Surrogate-model predictions

P42/mnm TiO2(101) on P63/mmc LiO(0001); ML-r2SCAN+rVV10; work of separation: 0.54 J/m²
rhombohedral BaTiF₆ (112̄0) with a tetragonal Pa (110) overlayer; ML-r2SCAN+rVV10 (remark: this method failed a lab check: work of separation); work of separation: 1.27 J/m²
orthorhombic SrIn₂O₄ (001) with a cubic Th (100) overlayer; ML-r2SCAN+rVV10 (remark: this method failed a lab check: work of separation); work of separation: 3.16 J/m²
hexagonal TaSi₂ (101̄0) with a rhombohedral Pd₂₀Te₇ (011̄2) overlayer; ML-r2SCAN+rVV10; work of separation: 3.33 J/m²
tetragonal AlGaAs₂ (100) [zincblende (110)] with a cubic NbIr₃ (100) overlayer; ML-r2SCAN+rVV10 (remark: this method failed a lab check: work of separation); work of separation: 3.49 J/m²
orthorhombic MoO₃ (100) with a cubic InAs (100) overlayer; ML-r2SCAN+rVV10; work of separation: 0.39 J/m²
rhombohedral BaSiF₆ (101̄0) with a monoclinic ScNbO₄ (010) overlayer; ML-r2SCAN+rVV10; work of separation: 0.6 J/m²
cubic FeSi (110) with a cubic LaMg₂ (110) overlayer; ML-r2SCAN+rVV10 (remark: this method failed a lab check: work of separation); work of separation: 3 J/m²
hexagonal ScB₂ (0001) with a cubic HoRh (110) overlayer; ML-r2SCAN+rVV10; work of separation: 4.35 J/m²
cubic ScPt (110) with a cubic Rh₂P (100) overlayer; ML-r2SCAN+rVV10; work of separation: 3.93 J/m²
trigonal Ti₆O (0001) with a cubic Au (111) overlayer; ML-r2SCAN+rVV10; work of separation: 4.66 J/m²
Cmmm BiTi8O7(010) on Fddd TiSi2(111); ML-r2SCAN+rVV10; work of separation: 1.45 J/m²
rhombohedral MgB₉N (0001) with a tetragonal TiH₂ (101) overlayer; ML-r2SCAN+rVV10 (remark: this method failed a lab check: work of separation); work of separation: 2.17 J/m²
P63/mmc Ta3AlC2(0001) on Fm-3m PtSn2(111); ML-r2SCAN+rVV10; work of separation: 2.7 J/m²
hexagonal Hf₅Si₃ (101̄0) with a cubic Mo₃Ge (110) overlayer; ML-r2SCAN+rVV10; work of separation: 4.75 J/m²
Fe (110) coating on CaCO₃ (101̄4); ML-r2SCAN+rVV10 (remark: this method failed a lab check: a work of adhesion's change between two substrates); work of separation: 0.94 J/m²
orthorhombic TiGe₂ (111) with an orthorhombic HfSi₂ (010) overlayer; ML-r2SCAN+rVV10; work of separation: 2.69 J/m²
Pnnm CaBr2(010) on F-43m InSb(100); ML-r2SCAN+rVV10; work of separation: 0.25 J/m²
P-3m1 Pd3P2S8(0001) on Fm-3m HfO2(111); ML-r2SCAN+rVV10; work of separation: 0.15 J/m²
hexagonal Zr₅Al₃C (101̄1) with an orthorhombic CuTe (001) overlayer; ML-r2SCAN+rVV10; work of separation: 1.77 J/m²
Fm-3m KF(100) on R-3m RbNdS2(10-14); ML-r2SCAN+rVV10; work of separation: 0.4 J/m²
hexagonal Ti (101̄0) with a monoclinic Ni₃Sn₄ (001) overlayer; ML-r2SCAN+rVV10; work of separation: 3.59 J/m²
cubic Mg₂Sn (110) with a tetragonal MoO₂ (100) overlayer; ML-r2SCAN+rVV10 (remark: this method failed a lab check: work of separation); work of separation: 1.7 J/m²
orthorhombic TaB (111) with a trigonal SiTe₂ (011̄1) overlayer; ML-r2SCAN+rVV10; work of separation: 2.33 J/m²